All results below come from a machine-learned surrogate that estimates what the named method would give; none is a calculation or measurement. Some random noise has been added.

ML-estimated r2SCAN predicts the interfacial dopant segregation energy for the gallium-on-Ge substitution at the interface of Ge (110) with an overlayer of ZrGe (FeB type) (remark: an idealized interface) to be -0.2 eV.
Estimated minimum segregation energy (interface minus semiconductor interior, at the most favourable site) for antimony on the Si sublattice sitting between the NiGe film and the Si (100) surface (remark: an idealized interface) (ML-estimated r2SCAN): -0.42 eV.
For a system consisting of a complex of a hydrogen interstitial defect and a niobium interstitial defect in zinc-blende SiGe (ordered alloy), the ML-estimated HSE06 pair binding energy (energy released on pairing) for neutral defects is about 1.25 eV.
The ML-estimated HSE06 binding energy (neutral defects, energy cost of separating the pair) for a pair made of a phosphorus-for-gallium substitution and a lanthanum-for-gallium substitution in zincblende GaAs is 0.5 eV.
The ML-estimated HSE06 number for the binding energy (positive if they attract) (between neutral defects) of a vacancy of O next to Mo on Ce's site in ceria (CeO2) (Fm-3m) is 0.69 eV.
For an interstitial nitrogen atom trapped by a complex of one vacancy and four Ga on adjoining lattice sites in diamond cubic Si (Fd-3m), the ML-estimated HSE06 incremental binding energy (separate cluster and interstitial minus the combined complex, all neutral) is about 3.68 eV.
For the Pd_i defect at an interface site in the NiZn/Si (100) stack (remark: an idealized interface), the ML-estimated r2SCAN segregation energy (energy change on moving the dopant from inside the semiconductor to its most stable interface site) is -1.4 eV.
Applied to the interface between TiAl (101) and tetragonal zirconia-type HfO2 (101) containing 7.8 boron atoms per square nanometre (remark: not checked against measurements), ML-estimated r2SCAN gives the relaxed work of adhesion as about 1.2 J/m2.
